crystal & symmetry & theory & result \\
\hline
NaHoS2 (10-14)/BaMg2Sb2 (0001) junction & - & ML-r2SCAN+rVV10 & interface dipole -0.51 eV \\
Ga5Fe2Si2Ru21 & C2/m, monoclinic & ML-r2SCAN+rVV10 & net magnetization 0.003 T \\